Rough figures, taken from calculations and perturbed at random

4H-SiC, S atom occupying a C site next to interstitial F; approximate HSE06; energy lowering upon pairing, S_C(0) + F_i(-1) → S_C–F_i(-1) 0.64 eV
bixbyite In2O3, N_O substitutional defect directly beside the Zn_In substitutional defect; approximate HSE06; binding energy (positive if they attract) (N_O(+4) + Zn_In(0) → N_O–Zn_In(+4)) 3 eV
Al2O3, Al-site Si with an adjacent Al vacancy [-2], θ-phase; approximate r2SCAN; migration barrier (along [0 1 0]) 3.34 eV
ferroelectric orthorhombic HfO2, first-neighbour pair formed by Si on the Hf sublattice and N substituting for O; approximate HSE06 (remark: some electrons of N_O–Si_Hf(-2) may be the host's own); binding energy associated with N_O(-1) + Si_Hf(-1) → N_O–Si_Hf(-2) -0.29 eV
Hf0.5Zr0.5O2 in hafnia's polar orthorhombic form, with Hf and Zr in alternate (001) planes, substitutional Ti on the Hf sublattice beside La in place of one Zr atom; approximate HSE06; E(0/-1) − E_VBM 0.6 eV
hexagonal GaN, one Ca atom in place of a host Ga atom directly beside Al at a site normally held by Ga; approximate HSE06; transition level for 0/-1 relative to the VBM 0.61 eV
m-ZrO2, C_O-Sr_Zr complex; approximate HSE06; binding energy (positive if they attract) (C_O(0) + Sr_Zr(-2) → C_O–Sr_Zr(-2)) 0.65 eV
SnO in P4/nmm, migration of interstitial As, tetragonal, charge -1; approximate HSE06; hopping barrier for long-range diffusion (within the (0 0 1) plane) 1.16 eV